Ga1 Ni3 S4 (space group P-43m, No. 215) by ML-r2SCAN => heat of formation -0.5 eV per atom
As2 Ni1 Sc2 (space group P63/mmc, No. 194) by ML-r2SCAN => heat of formation -1.2 eV per atom
Mo2 N4 Zn3 (space group P3m1, No. 156) by ML-r2SCAN => heat of formation -0.3 eV per atom
Al1 C1 Mn1 Ti1 (space group P-3m1, No. 164) by ML-r2SCAN => heat of formation -0.5 eV per atom